This document contains no calculations or measurements, only machine-learned estimates of what each named method would give. Some random noise has been added.

In the surrogate HSE06 description of the Zn interstitial complexed with a F dopant on a Ge site in zinc-blende Si<sub>0.5</sub>Ge<sub>0.5</sub> (compositionally ordered alloy), the pair binding energy (positive if bound) for neutral pair from neutral constituents is 3.05 eV.
The surrogate HSE06 data give the association energy for neutral pair from neutral constituents (positive means attraction) for an yttrium-for-germanium substitution complexed with an arsenic-for-germanium substitution in zinc-blende Si0.5Ge0.5 (an ordered alloy) as about 1.3 eV.
The predicted attachment energy (one extra neutral interstitial joining a neutral cluster, positive if bound) for a vacancy decorated with four Te on adjacent substitutional sites in diamond-cubic germanium after capturing the Co_i defect, using surrogate HSE06, is 1.42 eV.
Estimated binding energy of the complex (neutral pair from neutral constituents, energy released on pairing) for a Co-on-Ge substitution complexed with an interstitial Al atom in zinc blende Si0.5Ge0.5 (atomically ordered alloy) (surrogate HSE06): 2.6 eV.
This section concerns the Fe_Ge–Se_Ge pair in Ge (germanium), whose E_bind (isolated defects minus complex) for neutral pair from neutral constituents in surrogate HSE06 is 1.8 eV.
The entry for a Li_Ge-P_Ge pair in zinc-blende Si0.5Ge0.5 (chemically ordered alloy) records the surrogate HSE06 E_bind (neutral pair from neutral constituents, positive = bound) as 1.3 eV.
For a system consisting of Zr at an interstitial site bound to a dopant-vacancy complex of composition PV in diamond cubic Si (remark: all defects neutral), the surrogate HSE06 incremental interstitial binding energy is 3.38 eV.
